crystal  symmetry  functional  result
Pt8Ga2Sr  P4/mmm  ML-r²SCAN  Drude plasma frequency 3.84 eV
ScZrCu  P-62m  ML-r²SCAN  Drude plasma frequency 2.33 eV
Ba6Te3O2  I4/mmm  ML-r2SCAN+rVV10  Drude plasma frequency 2.01 eV
Fe3Co3SiPt2  P2/m  ML-r²SCAN  Drude plasma frequency 4.69 eV
Ru2Au3  P4/m  ML-r²SCAN  Drude plasma frequency 4.08 eV
LiCuSi  Pnma  ML-r²SCAN  Drude plasma frequency 5.03 eV
Sr2Ir4ZnGe3  P-4m2  ML-r²SCAN  Drude plasma frequency 3.63 eV
In3Sb2  P4/mbm  ML-r²SCAN  Drude plasma frequency 5.14 eV
Pd14AgBi  P4/mmm  ML-r²SCAN  Drude plasma frequency 3.81 eV
EuPtTiTe5  C2/m  ML-r²SCAN  Drude plasma frequency 1.88 eV
TiTa3B4  Cm  ML-r²SCAN  plasma energy ħω_p (r2SCAN) 4.09 eV
RhCu5Au4  P4/mmm  ML-r²SCAN  Drude plasma frequency 6.04 eV